About these data: all values are estimated by a machine-learned model of the named method and are neither calculated nor measured. Some random noise has been added.

The neutral-pair binding energy obtained with estimated HSE06 for SiGe with Br occupying one Si site sitting right next to O at a site normally held by Si is 1.4 eV.
We consider interstitial F and one Nb atom in an interstitial position on neighbouring sites in Si, for which the estimated HSE06 binding energy (drop in energy from two distant neutral defects to one neutral pair) is 1.22 eV.
Turning to an interstitial Ag atom added to a cluster of one Al substituted next to a vacancy in silicon, the estimated HSE06 attachment energy (one extra neutral interstitial joining a neutral cluster, positive if bound) amounts to about 3.8 eV.
With estimated HSE06, the binding energy (cost of moving the two defects far apart, all species neutral) for germanium containing a single Pd atom replacing Ge and substitutional S on the Ge site as nearest neighbours is 1.9 eV.
Here the pair binding energy for a substitutional Hf atom and Pt on a host lattice site in adjacent positions in the germanium lattice (remark: all defects neutral) is given by estimated HSE06 as about 1.40 eV.
Within the estimated HSE06 approximation, the pairwise binding energy for one La atom in place of a host Ge atom next to Fe on the Ge sublattice in SiGe (F-43m) (remark: all defects neutral) takes the value 1.1 eV.
[estimated HSE06] The pair binding energy for the Ti interstitial immediately neighbouring the Au_i defect in Si (Fd-3m) (remark: all defects neutral) is 0.8 eV.
We consider a defect pair in Ge with Nb substituting for Ge next to the Mo_Ge substitutional defect (remark: all defects neutral), for which the estimated HSE06 defect-pair binding energy is 1.9 eV.
Using estimated HSE06, we find that the interstitial-to-cluster binding energy for the defect in Si (Fd-3m) made by adding the Zn_i defect to a vacant site bordered by three Bi in substitutional positions (remark: all defects neutral) is 2.9 eV.
What does estimated HSE06 give for the interstitial detachment energy (cost of moving the added interstitial far from the cluster, all species neutral) of a vacant site bordered by four Sb in substitutional positions in germanium with a single Cr interstitial attached? 1.6 eV.
Going by estimated HSE06, the total neutral-cluster binding energy for the SSnV cluster in silicon should be about 4.14 eV.
Based on estimated HSE06, the interstitial binding energy (relative to the existing neutral cluster and a distant neutral interstitial, positive if bound) for the Nb interstitial trapped by the Sb3V complex in Si is estimated at about 1.9 eV.
Evaluating the pair stabilization energy (energy saved by combining two neutral defects into a neutral complex) for SiGe, ordered as zinc blende (the real alloy is random) with Ca occupying one Ge site sitting right next to an extra Pt atom between lattice sites with estimated HSE06 gives 3.0 eV.
Estimated binding energy for a defect pair in Si with substitutional Nb on the Si site next to a single Li interstitial (remark: all defects neutral) (estimated HSE06): 0.9 eV.
Based on estimated HSE06, the vacancy-dopant cluster binding energy (amount by which the neutral cluster lies below all its isolated neutral parts) for the InZn2V complex in Si (Fd-3m) is estimated at about 5.50 eV.
Estimated HSE06 predicts the binding energy of the added interstitial for B at an interstitial site trapped by a cluster of four C substituted next to a vacancy in Ge (remark: all defects neutral) to be 3.80 eV.
